A fitted model's guesses for real and hypothetical materials

With ML-DFT (r2SCAN), we obtain for crystalline Ta3WN4 deposited on amorphous HfO2 (remark: a learned potential made the glass) an unrelaxed W_sep of 1.31 J/m². Calculations on ZnIr on amorphous SiO2 with ML-DFT (r2SCAN) (remark: a learned potential made the glass) yield an unrelaxed W_sep of 0.41 J/m².